# Properties predicted by machine learning for possibly hypothetical materials (not simulated directly)

Formula	Theory	Remark	Result
La₀.₅Y₀.₅ScO₃–Ba₀.₅Ca₀.₅TiO₃ heterointerface (substrate: Sr₀.₅Ca₀.₅SnO₃(001))	an ML model of a dielectric-dependent hybrid + spin-orbit coupling	this method failed a lab check	valence band offset ΔEv (positive if lower in Ba₀.₅Ca₀.₅TiO₃) -0.22 eV
a-SiO₂/a-HfO₂ heterostructure with a ternary oxide interlayer of 50 cation% Dy and 50 cation% Ca	ML-r²SCAN	a learned potential made the glass; this method failed a lab check; the HfO2 is largely crystalline	ΔVt -0.668 V